Estimated by a model fitted to DFT

compound  case  method  binding energy of the complex formed via B_Hf(-2) + Hf_i(-1) → B_Hf–Hf_i(-3) [eV]
monoclinic HfO2  Hf interstitial beside a B atom occupying a Hf site  ML-estimated HSE06  2.64